Approximate values: calculated results with some random noise added.

Going by approximate HSE06, the complex binding energy for neutral defects (positive = bound) for substitutional Al on the Hf site complexed with substitutional Ca on the Hf site in monoclinic HfO₂ (P2₁/c, No. 14) (remark: the host may rearrange around Al_Hf–Ca_Hf(0); the host may rearrange around Ca_Hf(0)) should be about 1.82 eV.
For BiClTe on HfNCl, approximate r2SCAN+rVV10 with HSE06 band edges gives the CBO (BiClTe − HfNCl) as about -0.23 eV.
The approximate HSE06 value of the bulk-to-interface segregation energy ΔE_seg (GaSb bulk reference) for scandium substituted for gallium at the interface of InAs grown on GaSb(001) (incorporated dose: 1.33x10^14 at/cm2) is -0.03 eV.
[approximate HSE06] The Ec − ε(+3/+1) for substitutional N on the O site complexed with substitutional S on the O site in monoclinic HfO₂ (remark: the host may rearrange around N_O–S_O(+3); a level of N_O–S_O may be missing) is 3.99 eV.
The complex binding energy for neutral defects (positive = bound) that approximate HSE06 assigns to Nb on Ti's site next to a vacancy of Ti in tetragonal SrTiO3 (I4/mcm) (remark: sensitive to the host's soft mode; the perfect host can distort, which the reference lacks; the host may rearrange around Nb_Ti–v_Ti(0); Nb_Ti–v_Ti can rearrange into a lower defect; the host may rearrange around v_Ti(0); v_Ti can rearrange into a lower defect) is 2.1 eV.
For the complex binding energy for neutral defects (positive = bound) for substitutional N on the S site complexed with a S vacancy in 2H-MoS₂ (P6₃/mmc, No. 194), the approximate HSE06 value is about 1.41 eV.
Q: What is the approximate r2SCAN metastable ε(+1/0) − Ev for substitutional Ge on the La site in hexagonal La₂O₃? A: 3.56 eV.
We report the approximate r2SCAN partition energy in Si₀.₅Ge₀.₅ relative to Si for Te in place of Ge or Si at the interface of Si0.5Ge0.5 on Si(111) (1.95×10¹⁴ per cm²) (remark: the alloy is an ordered stand-in) as 0.00 eV.
For F on O's site next to Sn on Si's site in α-quartz SiO2 (P3221) (remark: the host may rearrange around F_O(0)), we find the approximate HSE06 complex binding energy for neutral defects (positive = bound) to be 2.60 eV.
Question: For Bi at a substitutional site complexed with Ga at a substitutional site in Ge, what is the complex binding energy for neutral defects (positive = bound) in approximate HSE06? Answer: about 0.97 eV.
Evaluating the complex binding energy for N_{O}•••• + Na_{Mg}× ⇌ (N_{O}–Na_{Mg})•••• (positive = bound) for N on O's site next to Na on Mg's site in MgO (Fm-3m) (remark: N_O–Na_Mg(+4) may not be converged; N_O(+4) may not be converged) with approximate HSE06 gives 2.4 eV.
The approximate r2SCAN number for the ε(+2/+1) − Ev of substitutional Ge on the La site complexed with an O self-interstitial in A-La₂O₃ is about 0.23 eV.
Note on substitutional Al on the Ge site complexed with substitutional F on the O site in rutile GeO₂: complex binding energy for Al_{Ge}′ + F_{O}• ⇌ (Al_{Ge}–F_{O})× (positive = bound) with approximate PBE0 is 0.3 eV.
